Estimated by a model fitted to DFT

{"compound": "β-gallia", "space_group": "#12", "system": "N-Ca pair (N(i)–Ca(Ga))", "method": "ML-predicted HSE06", "pair binding energy for (Ca(Ga)-N(i))^{0} formed from Ca(Ga)^{1-} + N(i)^{1+} (energy cost of separating the pair) [eV]": 0.75}